## amorphous Si-doped La2O3 (21 cation % Si)
an ML model of a learned potential results
density: 5.56 g/cm³

## amorphous germanium-silicon-antimony-selenium (4 at.% Ge, 9 at.% Si, 65 at.% Sb and 22 at.% Se)
an ML model of a learned potential results
density: 5.37 g/cm³

## amorphous Sc42Al35Si23 oxynitride with 25% N
an ML model of a learned potential results
density: 3.28 g/cm³

## amorphous Si51Y31Sc10Sr8 oxide
an ML model of a learned potential results
density: 3.58 g/cm³

## a-Si30.4Mg6.7O54.2N8.8
an ML model of a learned potential results
density: 2.45 g/cm³

## a-Al14.7Si11.1Ti10O64.2
an ML model of a learned potential results
density: 2.91 g/cm³

## amorphous silicon-arsenic-tellurium-selenium (8 at.% Si, 12 at.% As, 69 at.% Te and 11 at.% Se)
an ML model of a learned potential results
density: 5.16 g/cm³

## a-Al22.7Ga8.5Ti7.3O61.5
an ML model of a learned potential results
density: 3.54 g/cm³